amorphous Si93Mo7 at 2.479 g/cm³
functional: ML-r2SCAN+rVV10
remark: a learned potential made the glass
modulus of elasticity in tension: 127 GPa